ML-HSE06 + spin-orbit coupling predicts that the junction between In₀.₇₅Ga₀.₂₅As₀.₆₈₇₅P₀.₃₁₂₅ and Ga₀.₁₂₅In₀.₈₇₅As, strained to InP (001) has an estimated second layer's gap of 0.367 eV.
ML-r2SCAN predicts that MoCrPd in Imm2, no. 44 has a sunlight absorbed by an opaque piece of 36.9 %.
ML-r2SCAN gives Sr₂PtPd₃In₄ in P4̄m2, no. 115 a density of 8.17 g/cm³.
ML-r²SCAN with HSE06 band edges gives Zr on Na's site in Na5Nd4Si4O16F in I-4 (in the growth that favours it most) (remark: further charges may be stable) a formation energy with Fermi level at valence band top (charge 0) of 4.00 eV.